Estimated by a model fitted to DFT

Task: estimate the estimated r2SCAN+rVV10 result for Cd(0001)/Si$_{3}$N$_{4}$(10$\bar{1}$0) (β-silicon nitride type) (remark: this method failed its lab check).
Answer: work of separation W$_{sep}$ 0.77 J m-2

Q: What does estimated r2SCAN+rVV10 give for P63/mmc Ru(10-11) on R-3m PdCoO2(0001)?
A: The work of separation W$_{sep}$ is 5.54 J m-2.

Task: estimate the estimated r2SCAN+rVV10 result for cubic GaN(110) on top of orthorhombic SrZnO$_{2}$(001).
Answer: work of separation W$_{sep}$ 2 J m-2

Task: estimate the estimated r2SCAN+rVV10 result for R-3m ScAlCO(10-11) on P42/mnm SnO2(110).
Answer: work of separation W$_{sep}$ 2.43 J m-2

Task: estimate the estimated r2SCAN+rVV10 result for tetragonal NbTe$_{4}$(100) on top of hexagonal NbSi$_{2}$(10$\bar{1}$0).
Answer: work of separation W$_{sep}$ 1.55 J m-2

Q: What does estimated r2SCAN+rVV10 give for I4/mmm TiGa3(101) on I4/mcm W5Si3(110)?
A: The work of separation W$_{sep}$ is 3.81 J m-2.

Task: estimate the estimated r2SCAN+rVV10 result for Fm-3m ThN(100) on Im-3m Fe(110).
Answer: work of separation W$_{sep}$ 2.67 J m-2

Q: What does estimated r2SCAN+rVV10 give for tetragonal PbClF(001) on top of tetragonal BaTiO$_{3}$(110)?
A: The work of separation W$_{sep}$ is 0.57 J m-2.

Task: estimate the estimated r2SCAN+rVV10 result for cubic CoGa(110) on top of cubic NaBr(100) (remark: this method failed a lab check: work of separation).
Answer: work of separation W$_{sep}$ 0.34 J m-2

Q: What does estimated r2SCAN+rVV10 give for Rh(111)/rutile-type SnO$_{2}$(100) (remark: this method failed a lab check: a work of adhesion's change between two substrates)?
A: The work of separation W$_{sep}$ is 1.68 J m-2.

Q: What does estimated r2SCAN+rVV10 give for L10 NbIr(110) on top of orthorhombic BaTiO$_{3}$(100) (remark: this method failed a lab check: work of separation)?
A: The work of separation W$_{sep}$ is 3.27 J m-2.

Task: estimate the estimated r2SCAN+rVV10 result for Pnnm Zr2Se(110) on Pnma Co2Si(100).
Answer: work of separation W$_{sep}$ 4.76 J m-2